Machine-learning estimates, not calculations

Pm-3m YAg(111) on Immm V3B4(110)
functional: ML-r2SCAN+rVV10
work of separation: 3.01 J/m^2

I-42d MgSiAs2(001) on I-42m Cu2CdSiTe4(001)
functional: ML-r2SCAN+rVV10
work of separation: 0.75 J/m^2